Properties predicted by machine learning for real and hypothetical materials (not calculations):

MnBi3 in Pnma / ML-r²SCAN+rVV10 / ε″ (interband, 1 eV) 46.5
Pt₂Co₃Fe in P4/mmm / ML-r2SCAN meta-GGA / reflectivity at the dip 58.3 %
Sc₂₀SrF₃ in P6/mmm / ML-r2SCAN meta-GGA / transverse wave speed c_T 3.27 km/s
Co₉FeMnZr in P3̄m1 / ML-r2SCAN meta-GGA / VLT (10 nm film) 18.6 %
CuS2Zr in R-3m / ML-r²SCAN+rVV10 / lattice vibrational free energy at 100 K 32.2 meV/atom
Ir₃Co₅ in C2/c / ML-r2SCAN meta-GGA / 33 component of the elastic stiffness tensor in Voigt notation 404 GPa
ZrAc₂O₅ in Pnma, Ir_Zr defect / ML-HSE06 hybrid DFT (remark: further charges may be stable) / charge-state transition level (0/1-) under the CBM 2.66 eV
Sn₃Ga₁₃ in Amm2 / ML-r2SCAN meta-GGA / ε″ (interband, 0.75 eV) 128
NiPF₇ in P1̄ / ML-r2SCAN meta-GGA / optical index n 1.443
SnO₂H₂ in Pm / ML-r²SCAN+U+rVV10 and HSE06 / total IR intensity 5403 km/mol
ordered Mg₀.₂₅Zn₀.₇₅Al₂AgPt₂ in Cmme / ML-r2SCAN meta-GGA / spectral reflectance R(λ) at 550 nm 60.6 %
YScSiSe in R3m / ML-r2SCAN meta-GGA / ε″ (interband, 3 eV) 8.9